Surrogate-model predictions

[ML-HSE06] zinc-blende Si0.5Ge0.5 in #216, complex formed by an interstitial beryllium atom and an interstitial fluorine atom, chemically ordered alloy (remark: shallow levels aren't counted): trap depth Ec − Et (+/−) = 0.32 eV
[ML-estimated HSE06] ferroelectric orthorhombic HfO2, complex formed by a lanthanum substitutional on hafnium and an interstitial chromium atom (remark: shallow levels aren't counted): trap depth Ec − Et (+/0) = 2.9 eV
[ML-HSE06] zinc-blende AlAs, complex formed by a fluorine substitutional on arsenic and a lanthanum substitutional on aluminum (remark: shallow levels aren't counted): trap depth Ec − Et (+/0) = 1.19 eV
[ML-HSE06] cubic diamond (C), complex formed by a substitutional tin dopant and an interstitial iron atom (remark: shallow levels aren't counted): trap depth Ec − Et (+/0) = 1.72 eV